Compound & Space group & Method & Plasma frequency ω$_{p}$ [eV] \\
\hline
OsIrB2 & P-6m2 & ML-r²SCAN & 6.2 \\